None of the values below was calculated or measured; each is a machine-learned estimate of what the named method would yield. Some random noise has been added.

The estimated r²SCAN result for the relaxed interfacial work of separation of a layer of In(101) on a substrate of wurtzite-structured ZnO(10-10) with 11.9 atoms of S per square nanometre sandwiched between them (remark: not checked against measurements) is about 0.9 J m⁻².
Property: work of separation (relaxed separated slabs minus the joined interface, per unit area, with the impurity on its preferred side); system: Rh(111) bonded to K2NiF4-structured Sr2TiO4(001) with an amount of H equivalent to 0.75 ML in between (remark: this method failed a lab check: a work of adhesion's change between two substrates); estimated r2SCAN+rVV10 value: 1.2 J m⁻².
Turning to a film of Ni(111) on rutile-structured SnO2(110) with 7.0 atoms of N per square nanometre at the interface (remark: not checked against measurements), the estimated r²SCAN separation energy per unit area (after relaxation, impurity kept on the side that minimizes the energy) amounts to 1.3 J m⁻².
Note that the estimated r2SCAN+rVV10 relaxed interfacial work of separation for a layer of Ba(110) on a substrate of calcium hexaboride-structured LaB6(111) with 6.7 atoms of N per square nanometre sandwiched between them (remark: this method has passed no lab check, and failed one on pairs that react) is 2.0 J m⁻².
When the Cu(001)/FeSi-structured CoSi(110) stack with 5.5e14 N atoms per square centimetre between the layers (remark: not checked against measurements) is treated with estimated r²SCAN, the relaxed work of adhesion is 2.0 J m⁻².
Estimated r²SCAN predicts the work of separation (relaxed separated slabs minus the joined interface, per unit area, with the impurity on its preferred side) for Y-ended aluminium diboride-structured YB2(0001) coated with NiAl(110), with 8.5e14 atoms/cm² of Mg at the boundary (remark: not checked against measurements) to be 1.8 J m⁻².
For the Sn(100)/ζ-Fe2N-structured W2C(111) interface after the addition of 7.1 atoms of H per square nanometre (remark: not checked against measurements), we find the estimated r²SCAN interfacial work of separation to be 1.28 J m⁻².
We consider the interface between Al(001) and TiSi2(111) (C54 type) containing B at 5.9 atoms per nm² (remark: this method has passed no lab check, and failed one on pairs that react), for which the estimated r2SCAN+rVV10 relaxed film-substrate work of separation is 2.3 J m⁻².
In estimated r²SCAN, the work of separation (relaxed separated slabs minus the joined interface, per unit area, with the impurity on its preferred side) associated with a film of Pt(111) on rutile-structured RuO2(100) with Al at a dose of 1.2e15 cm^-2 at the interface (remark: not checked against measurements) is about 3.2 J m⁻².
Using estimated r2SCAN+rVV10, we find that the work of separation for FeB-structured TiSi(210) coated with CuAu(101), with S impurities at 1.0e15 cm⁻² at the boundary (remark: this method has passed no lab check, and failed one on pairs that react) is about 1.0 J m⁻².
In estimated r²SCAN, the relaxed work of adhesion associated with the interface between Pb(111) and rutile-structured MgF2(110) containing 11.4 O atoms per square nanometre (remark: not checked against measurements) is 0.5 J m⁻².
This section concerns a layer of Sb(0001) on a substrate of wurtzite-structured AlN(11-20) with S at 0.86 monolayer coverage sandwiched between them (remark: this method failed its lab check), whose film-substrate work of separation (including relaxation, with the impurity remaining on the surface where it is more stable) in estimated r2SCAN+rVV10 is about 0.2 J m⁻².
